Properties predicted by machine learning for real and hypothetical materials:

MgAl2Te4 (space group P-42m); ML-r²SCAN+rVV10 shifted to the HSE06 gap; photovoltaic efficiency limit of a 0.5 μm film from direct optical transitions: 10.0 %
Y(0001)/Y2Si2O7(110) (thortveitite structure) interface; ML-r²SCAN+rVV10 (remark: this method failed a lab check); θc: 73 degrees
Pt5Co4 (space group I4/mmm); ML-r²SCAN; reflectivity (550 nm): 67.8 %
Ba4Ni3Al (space group R-3m); ML-r²SCAN; sound velocity vT (shear mode): 1.085 km/s
I-4 ZnAl2Te4(100) on Fm-3m PbS(100); ML-r²SCAN+rVV10; shortest nearest-neighbour distance across the interface: 3.50 Å
Li4LaU3Mn4Se16 (space group Imma); ML-r²SCAN+rVV10; plasmonic figure of merit −ε′/ε″ at 633 nm: 0.00
SrMgIn (space group P4/nmm); ML-r²SCAN; transverse contraction ratio: 0.243
ordered Cu2Te0.5Se2.5 (space group Pmmn); ML-r²SCAN; real relative permittivity (n² − k²) at 633 nm: -2.3
SrMn3O4 (space group Pmmm), at a temperature of 300 K; ML-r²SCAN; lattice thermal conductivity including grain-boundary scattering (100 nm grains): 3.13 W m⁻¹ K⁻¹
Ca2NI (space group R-3m); ML-r²SCAN; wavenumber of the most intense infrared band: 294 cm^-1
Pd4AgAu3 (space group P2/m); ML-r²SCAN; density of states at the Fermi energy: 0.532 per eV per atom
SrGa2O4 (space group P63); ML-HSE; birefringence Δn: 0.015
Au4Co2Te5 (space group R-3m); ML-r²SCAN+rVV10; interband imaginary permittivity ε″ at 2 eV: 18.6
Ba2MgSO6 (space group Aea2); ML-r²SCAN; vibrational Helmholtz energy A_vib at 50 K: 71.7 meV per atom
NiAl2SiO6 (space group Immm), at a temperature of 300 K; ML-r²SCAN; frequency below which phonons contribute 50% of κL: 104 cm^-1
CdAl4P4S (space group R3m); ML-r²SCAN+rVV10 shifted to the HSE06 gap; direct optical absorption onset E_onset at 10 μm⁻¹: 3.90 eV